# Output of a DFT surrogate for known or invented materials (not calculations)

At the ML-r²SCAN level, Zn₈CuIr₂ [Immm] shows a free-carrier plasma frequency of 5.0 eV.

According to ML-r²SCAN+rVV10, Gd2Au [Pnma] has a free-carrier plasma frequency of 2.3 eV.

At the ML-r²SCAN level, AlNiY₂Ge₅ [R-3m] shows a free-carrier plasma frequency of 3.7 eV.

According to ML-r²SCAN, Ta₃InS₆ [P6₃/mcm] has a free-carrier plasma frequency of 2.3 eV.

At the ML-r²SCAN level, SnSc₆Zn [P4mm] shows a free-carrier plasma frequency of 2.0 eV.

According to ML-r²SCAN, Au₂CuPd₅ [I4/mmm] has a free-carrier plasma frequency of 5.3 eV.

According to ML-r²SCAN, W₃Ru₃Ni₂Co₃Ga [Pmm2] has a free-carrier plasma frequency of 2.7 eV.

According to ML-r²SCAN, Ho7Ni2Zn2 [P-6m2] has a free-carrier plasma frequency of 2.0 eV.

At the ML-r²SCAN+rVV10 level, Bi₈Cu₃LiTe₂ [R3m] shows a free-carrier plasma frequency of 2.7 eV.

At the ML-r²SCAN+rVV10, from the Fermi surface level, AgP₂Se₄ [I-4] shows a directionally averaged Drude plasma energy of 2.0 eV.

At the ML-r²SCAN level, ZnCo₄Sc₅ [P4/mmm] shows a free-carrier plasma frequency of 3.6 eV.

According to ML-r²SCAN+rVV10, TlAs₂Se₄ [P3m1] has a free-carrier plasma frequency of 2.2 eV.

According to ML-r²SCAN, NbRhIrCu [F-43m] has a free-carrier plasma frequency of 2.5 eV.

According to ML-r²SCAN, Fe₂Mg [Cm] has a free-carrier plasma frequency of 4.5 eV.

At the ML-r²SCAN level, Co3SnSi [P4/nmm] shows a free-carrier plasma frequency of 3.6 eV.

According to ML-r²SCAN, Ta2Nb2C3 [R-3m] has a r2SCAN plasma frequency of 4.8 eV.

At the ML-r²SCAN level, Mo₆VTi₂ [C2/m] shows a free-carrier plasma frequency of 5.0 eV.

According to ML-r²SCAN+rVV10, Pb₄Nb₃C₃Se₇ [P-43m] has a free-carrier plasma frequency of 1.8 eV.

According to ML-r²SCAN+rVV10, Y₄La₉Si₃Te₈ [P6₃mc] has a free-carrier plasma frequency of 1.8 eV.

According to ML-r²SCAN, La2Zn9Cu6Au [Cm] has a free-carrier plasma frequency of 3.9 eV.

According to ML-r²SCAN, Rh₄Mo [Im-3m] has a free-carrier plasma frequency of 6.8 eV.

According to ML-r²SCAN, ZnPtSc₃ [Cmcm] has a free-carrier plasma frequency of 2.7 eV.

According to ML-r²SCAN+rVV10, GaCoLa₂Sb [P4/mmm] has a free-carrier plasma frequency of 3.6 eV.

According to ML-r²SCAN, Pd2WP2 [P4/mbm] has a free-carrier plasma frequency of 3.7 eV.